## monoclinic BaPbHgO2Br2 [Cm]
ML-r2SCAN results
average sound velocity: 1.59 km/s

## tetragonal Ho5Au2Ag [I4/mcm]
ML-r2SCAN results
absorptive part of the interband relative permittivity at 2 eV: 13.7

## hexagonal La2AgPO2 [P6_3/mmc]
ML-DD-r2SCANH with spin-orbit coupling results
DD-r²SCANH direct–fundamental gap difference E_g,dir − E_g: 0.016 eV

## tetragonal BaPdSnGe2 [I4mm]
ML-r2SCAN results
lightness in the CIE L*a*b* color space: 76.8